compound & space group & system & functional & result \\
\hline
Al₂CaSiN₄ & Pmn2₁ & T/K = 300 & ML-r2SCAN meta-GGA & κ_lat without phonon-isotope scattering 31.8 W/(m·K) \\
BeHgS₂ & I4̄2d & T/K = 300 & ML-r2SCAN meta-GGA & κ_lat without phonon-isotope scattering 1.86 W/(m·K) \\
CrO₈P₂ & C2/m & T/K = 300 & ML-r2SCAN+rVV10 & κ_lat without phonon-isotope scattering 6.5 W/(m·K) \\
Au₄CdIn₂S₄ & Ibam & T/K = 300 & ML-r2SCAN meta-GGA & κ_lat without phonon-isotope scattering 0.71 W/(m·K) \\
Mg₇Ba₆F₂₆ & Immm & T/K = 300 & ML-r2SCAN meta-GGA & κ_lat without phonon-isotope scattering 1.31 W/(m·K) \\
Y2GaSbO7 & Imma & at 300 K & ML-r2SCAN meta-GGA & κ_lat without phonon-isotope scattering 3.3 W/(m·K) \\
CsCl4F & C2/m & - & ML-r2SCAN meta-GGA & r2SCAN-BTE orientationally averaged lattice thermal conductivity at room temperature in the isotopically pure limit 0.60 W/(m·K) \\
SnBi₂K₂S₆ & C2/m & temperature: 300 & ML-r2SCAN+rVV10 & r2SCAN-BTE orientationally averaged lattice thermal conductivity at room temperature in the isotopically pure limit 1.47 W/(m·K) \\
In₂Ag₂SeS₃ & C2 & - & ML-r2SCAN meta-GGA & r2SCAN-BTE orientationally averaged lattice thermal conductivity at room temperature in the isotopically pure limit 0.65 W/(m·K) \\
Al₂CdO₄ & P6̄ & - & ML-r2SCAN meta-GGA & r2SCAN-BTE orientationally averaged lattice thermal conductivity at room temperature in the isotopically pure limit 7.6 W/(m·K) \\
VHfAlO₆ & P2₁/c & T/K = 300 & ML-r2SCAN meta-GGA & κ_lat without phonon-isotope scattering 3.9 W/(m·K) \\
Sn₂Mg₃Tl₂S₈ & C2 & T/K = 300 & ML-r2SCAN+rVV10 & κ_lat without phonon-isotope scattering 0.58 W/(m·K) \\
ScOCl & P4/nmm & - & ML-r2SCAN meta-GGA & r2SCAN-BTE orientationally averaged lattice thermal conductivity at room temperature in the isotopically pure limit 6.6 W/(m·K) \\
InGeSe₃ & P3̄1m & T/K = 300 & ML-r2SCAN+rVV10 & κ_lat without phonon-isotope scattering 3.5 W/(m·K) \\
Cu₂P₂O₇ & C2/m & T/K = 300 & ML-r2SCAN+U & κ_lat without phonon-isotope scattering 3.06 W/(m·K) \\
AlMgLiF₆ & P3̄1c & T/K = 300 & ML-r2SCAN meta-GGA & κ_lat without phonon-isotope scattering 7.0 W/(m·K) \\